ML-r²SCAN gives PdCo₅ in Cmmm, #65 a cohesive energy of 4.56 eV/atom.
ML-r²SCAN predicts that Al₅Ru₆Ti in Immm, #71 has a cohesive energy of 5.79 eV/atom.
ML-r²SCAN gives Y₂Ge in Imma, #74 a cohesive energy of 4.78 eV/atom.
ML-r²SCAN gives B39N34 in P-3m1 a cohesive energy of 6.74 eV/atom.
ML-r²SCAN gives ThMg₄N₄ in Pnnm, #58 a cohesive energy of 4.60 eV/atom.
ML-r²SCAN gives InPt₂Np₂ in P4/mbm, #127 a cohesive energy of 5.42 eV/atom.
ML-r2SCAN+rVV10 predicts that NiTi₃N in Cmcm, #63 has a cohesive energy of 6.03 eV/atom.
ML-r2SCAN+rVV10 gives TaN₅C in Pnma, #62 a cohesive energy of 6.00 eV/atom.
ML-r2SCAN+rVV10 gives Au₂K₈Te₅Br₂Cl₂₈ in P1̄, #2 a cohesive energy of 2.77 eV/atom.
ML-r²SCAN gives Ag₂CaGe₂ in I4/mmm, #139 a cohesive energy of 3.44 eV/atom.
ML-r²SCAN predicts that FeSrN in P4₂/mmc, #131 has a cohesive energy of 4.32 eV/atom.
ML-r²SCAN gives Cu₂RhZr₃ in P4/mmm, #123 a cohesive energy of 5.42 eV/atom.